A fitted model's guesses for real and hypothetical materials (not calculations)

With ML-r²SCAN, we obtain for a-Zr-B (27 at.% B, balance Zr) (remark: a learned potential made the glass) a density of 6.22 g/cm³.
Calculations on a triclinic CsAgTe(010) slab [P1̄, No. 2] with ML-r2SCAN+rVV10 yield an ionization energy of 3.79 eV.
With ML-r²SCAN, we obtain for CoSr on amorphous HfO2 (remark: a learned potential made the glass; this method failed a lab check) an effective work function of 3.26 eV.
Calculations on a monoclinic MnSc₄Se₇(010) slab [Cm, No. 8] with ML-r²SCAN yield an ionization energy of 5.48 eV.